* tetragonal CaBi2AlN [P4/mmm]: ML-DFT (r2SCAN) solar-weighted absorptance of an optically thick sample 40.1 %
* triclinic LaZrTaBiS12 [P1]: ML-r2SCAN and r2SCAN+rVV10 ionic permittivity 6.8
* tetragonal PdSbO4 [I4_1md]: ML-DFT (r2SCAN) K 192 GPa
* LaNiGa3 [Cmmm], neutral Ga vacancy, Ga-rich: ML-DFT (r2SCAN) formation energy before geometry optimization 1.97 eV
* Mg30GeRhO32 [P4/mmm]: ML-r2SCAN+U electron effective mass in the ab plane 7.3 m₀
* N7H4BBrF3CsO [P21/c]: ML-r2SCAN+rVV10 shifted to the HSE06 gap optical absorption edge at 1 μm⁻¹ (direct transitions only) 3.05 eV
* SiGe3S6 [P21/m]: ML-r2SCAN+rVV10 K 20 GPa
* orthorhombic YMgGa2 [Amm2]: ML-DFT (r2SCAN) Debye characteristic temperature 369 K